At the ML-r2SCAN+rVV10 level, a PtAl(100)/BaMg₂Sb₂(0001) junction (remark: this method failed a lab check) shows a work of separation of 1.49 J/m².
According to ML-r2SCAN+rVV10, a Gd₃GaO₆(110)/SiGe(110) junction (remark: this method failed a lab check) has a work of separation of 1.46 J/m².
At the ML-r2SCAN+rVV10 level, a ZrPtGe(001)/zirconium diselenide (0001) junction, coincidence cell 2 (remark: this method failed a lab check) shows a work of separation of 1.03 J/m².
At the ML-r2SCAN+rVV10 level, P63/mmc Nb2GaC(0001) on R-3m WB2(10-14), fit 2 (remark: this method failed a lab check) shows a work of separation of 5.00 J/m².
At the ML-r2SCAN+rVV10 level, an indium(001)/barium telluride (100) junction (remark: this method failed a lab check) shows a work of separation of 0.50 J/m².
According to ML-r2SCAN+rVV10, a magnesium chloride (0001)/ruthenium diantimonide (010) junction (remark: this method failed a lab check) has a work of separation of 0.17 J/m².
According to ML-r2SCAN+rVV10, a Cr₃C(010)/gallium antimonide (110) junction (remark: this method failed a lab check) has a work of separation of 3.19 J/m².
At the ML-r2SCAN+rVV10 level, a magnesium indium sulfide (100)/strontium oxide (100) junction (remark: this method failed a lab check) shows a work of separation of 0.59 J/m².
According to ML-r2SCAN+rVV10, a body-centered cubic tungsten(110)/cubic zinc sulfide (110) junction (remark: this method failed a lab check) has a work of separation of 2.18 J/m².
At the ML-r2SCAN+rVV10 level, a ruthenium monosilicide (100)/aluminum antimonide (100) junction (remark: this method failed a lab check) shows a work of separation of 2.38 J/m².
At the ML-r2SCAN+rVV10 level, a molybdenum diphosphide (010)/copper tungsten sulfide (001) junction (remark: this method failed a lab check) shows a work of separation of 0.28 J/m².
According to ML-r2SCAN+rVV10, P-4m2 CdZnTe2(100) [zincblende (110)] on Fm-3m ZrC(100) (remark: this method failed a lab check) has a work of separation of 0.71 J/m².
At the ML-r2SCAN+rVV10 level, a Ni₂In₃(0001)/indium monosulfide (010) junction (remark: this method failed a lab check) shows a work of separation of 1.29 J/m².
At the ML-r2SCAN+rVV10 level, I41/amd TaBO4(110) on R-3c CaCO3(10-14) (remark: this method failed a lab check) shows a work of separation of 1.12 J/m².
According to ML-r2SCAN+rVV10, Fd-3m Gd2Ti2O7(100) on I-42d CuInSe2(101) (remark: this method failed a lab check) has a work of separation of 0.85 J/m².
According to ML-r2SCAN+rVV10, a silver(110)/Ba₂ZnN₂(001) junction (remark: this method failed a lab check) has a work of separation of 0.99 J/m².